Approximate values from a learned model for materials that may not exist

Zr(0001)/1L-MoTe2 by ML-r2SCAN+rVV10 with HSE06 band edges (remark: this method failed a lab check) → φBn 0.58 eV
monolayer PdS2 on Pt(110) by ML-r2SCAN+rVV10 with HSE06 band edges (remark: this method failed a lab check) → φBn 0.79 eV
Au(111)/1L-TiS3 by ML-r2SCAN+rVV10 with HSE06 band edges (remark: this method failed a lab check) → φBn 0.28 eV
As(0001)/1L-GaS by ML-r2SCAN+rVV10 with HSE06 band edges (remark: this method failed a lab check) → φBn 0.76 eV